Fe66Co19Hf15 glass was studied in ML-r2SCAN (remark: a learned potential made the glass), where its density equals 9.5 g/cm3.
the junction between PbGeO3 and CaSnO3 (substrate: SmScO3(001)) was studied in an ML model of a dielectric-dependent hybrid + spin-orbit coupling (remark: this method failed a lab check), where its conduction band lineup (second layer measured from the first layer) equals 2.4 eV.
The (10-13) facet of trigonal BaAg2O2 (P-3m1, no. 164) (from the bulk band edges) was studied in ML-HSE06, where its ionisation energy equals 4.6 eV.
The (011) facet of orthorhombic BaAu2SiS4 (I222, no. 23) was studied in ML-r2SCAN+rVV10, where its ionisation energy equals 5.1 eV.
Within an ML model of a learned potential, Al21Ge22S57 glass is found to have a density of 2.8 g/cm3.
Within ML-r2SCAN+rVV10, (HfO2)0.55(SiO2)0.25(SnO2)0.2 glass (remark: a learned potential made the glass) is found to have an energy of formation from the elements of -3.1 eV/atom.
Within ML-HSE06, the (001) facet of orthorhombic SrAgSb (Pnma, no. 62) (from the bulk band edges) is found to have an ionisation energy of 2.9 eV.
Within ML-r2SCAN+rVV10 with HSE06 band edges, a thulium atom occupying a cadmium lattice site (Tm_{Cd}) in rhombohedral CdGaSbSe (R3m, no. 160) (remark: further charges may be stable; 4f levels left out) is found to have a (+/0) thermodynamic transition level above the valence band edge of 1.0 eV.
Within an ML model of a learned potential, amorphous Sb62Sc30Mg8 oxide is found to have a density of 4.3 g/cm3.
Within ML-r2SCAN+rVV10, the (001) facet of tetragonal Ca2Pt4Si3As (P-4m2, no. 115) is found to have a work function φ of 4.1 eV.
Within ML-r2SCAN, Mg at infinite dilution in hexagonal rhenium (P63/mmc, no. 194) is found to have a solution energy E_sol (elemental solute reference) of 1.4 eV.
Within ML-r2SCAN, tetragonal KPtVO4 (P42/mnm, no. 136) (T/K = 300) is found to have a κL (isotopically pure) of 2.5 W/m-K.